Machine-learning estimates, not calculations

- monoclinic HfO2, complex of a missing Hf atom and an O atom at an interstitial site: ML-estimated HSE06 complex binding energy for total charge -2 2.07 eV